Learned estimates of DFT results for possibly hypothetical materials (not first-principles results).

[ML-r²SCAN with HSE06 band edges] C3 In2 N6 [R-3c], N_i (remark: further charges may be stable): (−/0) level relative to the valence band maximum = 2.13 eV
[ML-r²SCAN with HSE06 band edges] Zr3Si2 on InAlP2(001) (remark: this method failed a lab check): electron barrier height = 1.02 eV
[ML-r²SCAN+rVV10 with HSE06 band edges] P-31m CdAs2O6(10-11) on Fm-3m HfO2(110): Ev(film) - Ev(substrate) = -0.90 eV
[ML-r²SCAN+rVV10] Ca1 O1 Sr1 Te1 [P6_3mc]: hole effective mass = 0.81 m0